Surrogate-model predictions

Calculations on Fm-3m Ar(111) on Immm LiC(101) with ML-predicted r2SCAN+rVV10 yield a work of separation of 0.14 J/m².

Calculations on Bi2O2Se(103) [I4/mmm] with an YSF(10-10) [P63/mmc] overlayer with ML-predicted r2SCAN+rVV10 yield a work of separation of 0.51 J/m².

With ML-predicted r2SCAN+rVV10, we obtain for P4/mbm Hf3Si2(110) on P63/mmc Sm(0001) a work of separation of 3.16 J/m².

With ML-predicted r2SCAN+rVV10, we obtain for Ba2ZnN2(101) [I4/mmm] with a Cu(111) [Fm-3m] overlayer (remark: this method failed a lab check: work of separation) a work of separation of 0.77 J/m².

Calculations on Tm2O2S(0001) [P-3m1] with a Pd(110) [Fm-3m] overlayer with ML-predicted r2SCAN+rVV10 (remark: this method failed a lab check: work of separation) yield a work of separation of 1.46 J/m².

With ML-predicted r2SCAN+rVV10, we obtain for PbSe(100) [Fm-3m] with a NdTe(100) [Fm-3m] overlayer (remark: this method failed a lab check: work of separation) a work of separation of 0.95 J/m².

Calculations on V3S(100) [I-42m] with an YbPd(110) [Pm-3m] overlayer with ML-predicted r2SCAN+rVV10 yield a work of separation of 2.22 J/m².

With ML-predicted r2SCAN+rVV10, we obtain for Pm-3n V3Si(111) on F-43m BAs(111)B (remark: this method failed a lab check: work of separation) a work of separation of 3.46 J/m².

With ML-predicted r2SCAN+rVV10, we obtain for Hf2Si(001) [I4/mcm] with a TiTe2(0001) [P-3m1] overlayer a work of separation of 2.14 J/m².

Calculations on V3Sb(100) [Pm-3n] with a Ta5Si3(211) [I4/mcm] overlayer with ML-predicted r2SCAN+rVV10 yield a work of separation of 4.04 J/m².

With ML-predicted r2SCAN+rVV10, we obtain for SrO(100) [Fm-3m] with a Pd(100) [Fm-3m] overlayer (remark: this method failed a lab check: work of separation) a work of separation of 1.13 J/m².

With ML-predicted r2SCAN+rVV10, we obtain for Fdd2 Y3Ge5(011) on Fd-3m LaPt2(100) a work of separation of 2.72 J/m².

With ML-predicted r2SCAN+rVV10, we obtain for NbRh3(100) [Pm-3m] with a Ta5Si3(110) [I4/mcm] overlayer a work of separation of 5.2 J/m².

Calculations on Fm-3m LaTe(100) on Pm-3m TmAu(110) with ML-predicted r2SCAN+rVV10 yield a work of separation of 1.25 J/m².

Calculations on Si2CN4(100) [Aea2] with a MgCu2(111) [Fd-3m] overlayer with ML-predicted r2SCAN+rVV10 (remark: this method failed a lab check: work of separation) yield a work of separation of 1.51 J/m².

Calculations on Na3AgO2(011) [Ibam] with a CuGaSe2(110) [I-42d] overlayer with ML-predicted r2SCAN+rVV10 yield a work of separation of 0.78 J/m².

Calculations on TaMoN(001) [P4/nmm] with a NbO(100) [Pm-3m] overlayer with ML-predicted r2SCAN+rVV10 yield a work of separation of 4.09 J/m².

Calculations on CaI2(0001) [P-3m1] with a NdSF(001) [P4/nmm] overlayer with ML-predicted r2SCAN+rVV10 yield a work of separation of 0.19 J/m².

With ML-predicted r2SCAN+rVV10, we obtain for P4/nmm AcOBr(001) on Pnnm In4Se3(010) a work of separation of 0.22 J/m².

With ML-predicted r2SCAN+rVV10, we obtain for Pb(111) [Fm-3m] with a Ru7B3(0001) [P63mc] overlayer a work of separation of 3.05 J/m².

With ML-predicted r2SCAN+rVV10, we obtain for Ti3AlC2(0001) [P63/mmc] with a PtIn2(111) [Fm-3m] overlayer a work of separation of 2.92 J/m².

Calculations on BaTiO3(100) [Amm2] with an AcH2(110) [Fm-3m] overlayer with ML-predicted r2SCAN+rVV10 (remark: this method failed a lab check: work of separation) yield a work of separation of 2.25 J/m².

Calculations on I4/mmm ZrAl3(101) on Pm-3m SrHg(100) with ML-predicted r2SCAN+rVV10 yield a work of separation of 1.95 J/m².

With ML-predicted r2SCAN+rVV10, we obtain for V(110) [Im-3m] with a PdAs2(110) [Pa-3] overlayer a work of separation of 3.7 J/m².